K3Li3Np3TiBr19Cl (P21) by ML-r²SCAN+U+rVV10 -> hole effective mass mp* 16.7 m_e
KAsO₂ (Pbcm) by ML-r2SCAN -> hole effective mass mp* 4.8 m_e
Rb2CsWO3F3 (Fmm2) by ML-r2SCAN -> hole effective mass mp* 5.4 m_e
Sc3WO6 (R32) by ML-r²SCAN+U -> hole effective mass mp* 8.3 m_e